{"compound": "Cs4NbTl4In12Cu3", "space_group": "Pm", "method": "ML-r2SCAN+rVV10", "bulk modulus [GPa]": 27.5}
{"compound": "Pt6Si5(001)/Cu2CdGeTe4(001) interface", "method": "ML-r2SCAN+rVV10 with HSE06 band edges", "remark": "this method failed a lab check", "n-type Schottky barrier [eV]": 0.13}
{"compound": "Pt on amorphous SiO2", "method": "ML-r²SCAN", "remark": "a learned potential made the glass", "ideal work of separation with unrelaxed surfaces [J m⁻²]": 0.38}
{"compound": "amorphous Ta36Si33Y31 oxynitride with 16% N", "method": "ML-HSE", "remark": "a learned potential made the glass", "predicted E_g (with band tails) [eV]": 4.12}